Estimates from a network trained on simulations (not calculations):

Compound	Symmetry	Case	Functional	Remark	Result
InSiS3	P-31m	-	ML-DFT (r2SCAN)	-	electronic part of the relative permittivity at the r²SCAN level 6.22
tetragonal CdZnTe2(100) [zincblende (110)] covered by cubic Na2Se(111)	-	-	ML-r2SCAN+rVV10 with HSE06 band edges	-	barrier height for holes going from the film to the substrate -0.52 eV
Bi3Mg4Cs (001)	P4/mmm	-	ML-r2SCAN+rVV10	-	valence band maximum below the vacuum level 2.34 eV
Ga4In2Ag5 (20-1)	C2/m	-	ML-DFT (r2SCAN)	-	work function Φ 4.21 eV
SrHfxTi1−xO3 (x = 0.5)/LaGaO3 heterojunction, coherently strained to (001)-oriented K0.5Na0.5Ta0.5Nb0.5O3	-	-	an ML model of a dielectric-dependent hybrid with spin–orbit coupling	this method failed a lab check	barrier height for holes going from the first layer to the second layer -0.11 eV
BaCr2RuO6	P312	-	ML-r2SCAN+U	-	estimated band gap 0.64 eV
CdK5P2I	P3m1	temperature: 300	ML-r2SCAN+rVV10	-	average lattice thermal conductivity κL at 300 K without isotope scattering (Boltzmann transport equation, r2SCAN) 0.68 W/(m·K)
cubic Mg2Ge(111) covered by trigonal SiO2(01-11)	-	-	ML-r2SCAN+rVV10 with HSE06 band edges	-	barrier height for holes going from the film to the substrate -5.27 eV